{"compound": "non-crystalline Te65Ge24Sb11", "method": "ML-r2SCAN+rVV10", "remark": "a learned potential made the glass", "Young's modulus [GPa]": 22}
{"compound": "tetragonal GeHf2O8Si(100) slab", "space_group": "I-4m2", "system": "from the bulk band edges", "method": "ML-hybrid DFT (HSE06)", "ionization energy [eV]": 9.1}